A fitted model's guesses (not simulated directly)

With ML-r²SCAN with HSE06 band edges, we obtain for PtZn on InAs(001) (remark: this method failed a lab check) an electron injection barrier of -0.4 eV. Calculations on trigonal O6 Pu2 Th1 (P3̄m1, trigonal) with ML-r2SCAN yield a m_h* of 5 m0. With ML-HSE06, we obtain for amorphous Al44Si35Ta21 oxide (remark: a learned potential made the glass) an estimated electronic gap counting tail states of 5.0 eV. Calculations on the monoclinic Mo2 O24 V6 W1(310) surface (Cm, monoclinic) (from the bulk band edges) with ML-r2SCAN yield an ionisation energy of 8.2 eV.